1. a-Mo-N-Al (31 at.% N and 20 at.% Al, balance Mo): ML-DFT (r2SCAN) (remark: a learned potential made the glass; the modulus is about 15% above a fully relaxed glass's) Young's modulus 200 GPa
2. Ge12H12N2O5S (P-1): ML-hybrid DFT (HSE06) predicted band gap 2.83 eV